Estimated by a model fitted to DFT

| formula | functional | remark | separation work [J m-2] |
|---|---|---|---|
| P63/mmc Sr(0001) on I4/mmm WSi2(101) | ML-r2SCAN+rVV10 | - | 2.3 |
| hexagonal Zr5Si3(10-10) deposited on cubic ZrOS(110) | ML-r2SCAN+rVV10 | this method failed a lab check: work of separation | 2.6 |
| orthorhombic GeS(100) deposited on trigonal CaMg2N2(10-11) | ML-r2SCAN+rVV10 | - | 0.9 |
| C15 YPt2(110) deposited on cubic HfRu(110) | ML-r2SCAN+rVV10 | - | 3.9 |
| Cmcm BaPdS2(110) on P63mc InN(11-20) | ML-r2SCAN+rVV10 | - | 0.9 |
| Cmcm ZrTe5(010) on R-3m Th3N4(0001) | ML-r2SCAN+rVV10 | this method failed a lab check: work of separation | 0.5 |
| rhombohedral Bi4Se3(0001) deposited on cubic CoSi2(111) | ML-r2SCAN+rVV10 | - | 0.8 |
| Pna21 CdP2(110) on C2/c LaNbO4(010) | ML-r2SCAN+rVV10 | - | 0.6 |